compound  symmetry  theory  remark  result
KBi$_2$F$_8$  C2/m  ML-r2SCAN  -  plasma energy ħω_p 1.5 eV
TaPt$_2$/BP(001) stack  -  ML-r2SCAN with HSE06 band edges  this method failed a lab check  n-SBH 1.3 eV